Surrogate-model predictions

With estimated HSE06, we obtain for the nearest-neighbour pair of a single S atom replacing O and Hf occupying one Al site in α-Al2O3 in R-3c an energy released by the reaction Hf_Al(-1) + S_O(0) → Hf_Al–S_O(-1) of 0.75 eV.
With surrogate r2SCAN, we obtain for mobile interstitial P in charge state -1 in CdTe in F-43m (zinc-blende) a migration barrier of 0.68 eV.
With ML-HSE06, we obtain for interstitial O immediately neighbouring Cu at a site normally held by Si in silicon a binding energy (positive if they attract) (Cu_Si(-1) + O_i(0) → Cu_Si–O_i(-1)) of 0.6 eV.
Calculations on Mg at a site normally held by Si as a nearest neighbour of one Y atom in place of a host Si atom in β-Si3N4 with estimated HSE06 yield a binding energy with pair and constituents neutral of 1.19 eV.
With ML-estimated HSE06, we obtain for the Si_N-Be_i pair in wurtzite AlN in P63mc a charge-conserving binding energy for Si_N(+3) + Be_i(+2) → Si_N–Be_i(+5) of -1.63 eV.
With ML-HSE06, we obtain for a nearest-neighbor pair of Sr substituting for Ga and Br on the N site in wurtzite GaN (remark: shallow levels aren't counted) a +2/+1 transition level relative to the CBM (downward) of 3.16 eV.
Calculations on interstitial F beside substitutional Re on the Ga sublattice in monoclinic Ga2O3 with surrogate HSE06 (remark: shallow levels aren't counted) yield a +2/+1 level relative to the VBM of 1.84 eV.
Calculations on interstitially diffusing Au, q = 0 in hafnon, HfSiO4 with estimated r2SCAN yield a migration barrier of 0.3 eV.